ML-DFT-r2SCAN gives YFeSn3 [Cmmm] a plasma frequency along the direction where it is lowest of 1.90 eV.
ML-DFT-r2SCAN predicts that NaLi7U7Rh8WO40 [Cc] (at T = 300 K) has a percent of lattice heat conduction due to interband phonon tunneling of 9.9.
ML-HSE06+SOC gives the ZnS0.1875Te0.8125–In0.6875Al0.25Ga0.0625As0.5P0.5 heterointerface on In0.47Al0.53As(110) a predicted energy gap of the second layer of 1.37 eV.
ML-DFT-r2SCAN predicts that SrZn2Sn2 [P4/nmm] has an imaginary part of the dielectric constant at a wavelength of 633 nm of 24.1.